Output of a DFT surrogate for materials that may not exist (not first-principles results)

* SmYNiN₂ (space group Pnma, No. 62), neutral N vacancy (VN): ML-r2SCAN (remark: 4f moments left out) total magnetic moment change ΔM upon vacancy formation 0.002 Bohr magnetons
* Ca3CrN3 (space group P63/m): ML-r2SCAN F_vib including zero-point energy at 200 K 48.6 meV/atom
* RbCoBr₃ (space group R3m, No. 160): ML-r2SCAN+rVV10 and r2SCAN Fröhlich polaron constant α of conduction electrons 10.5
* PrNiMo₃ (space group R3̄c, No. 167): ML-r2SCAN+U imaginary dielectric function ε2 (interband only) at 0.5 eV 88